Estimates, from a fitted model

Columns: ML-estimated hardness H [GPa]; ML-estimated atomic volume [Å³]; ML-estimated thermal conductivity [W m⁻¹ K⁻¹]
Ta$_2$AgBiO$_6$: 6.5 13.09 1.53
Pt0.93Rh0.07: 0.8 14.97 50
TaNbZnOW: 9 14.18 15.0
Pr$_{0.09}$Zr$_{1.91}$Sb [#139]: 5.8 22.7 5.2
Co0.3Fe0.7Sn: 4.8 17.72 7.2
BaCdC: 2.7 25.7 2.72
Ti$_3$Ru: 4.5 15.81 18.6
Sr$_2$Pt$_3$O$_8$: 6.9 14.04 6.5